Neural-network predictions for real and hypothetical materials (not calculations)

At the ML-DFT-r2SCAN level, NiNb$_{2}$Ti (P4mm) shows a lowest plasma frequency ω$_{p}$ of 3.75 eV.